Si7S46Zr41Se6 glass / ML-r2SCAN+rVV10 (remark: a learned potential made the glass) / formation energy -1.40 eV/atom
Li3Ni2TcO6 (C2/m, #12) / ML-r2SCAN+U / electron effective mass 3.6 electron masses